Surrogate-model predictions

crystal; theory; work of separation [J/m²]
tetragonal Ta₂B(001) on an orthorhombic CoGe₂(110) substrate; ML-r2SCAN+rVV10; 4.92
R-3m RbDyS2(10-11) on P-3m1 SrMg2N2(0001); ML-r2SCAN+rVV10; 0.55
bcc Nb(110) on an anti-ThCr2Si2-type Gd₂BiO₂(101) substrate; ML-r2SCAN+rVV10; 2.42
bcc Ta(110) on a FeB-type ZrGe(001) substrate; ML-r2SCAN+rVV10; 3.64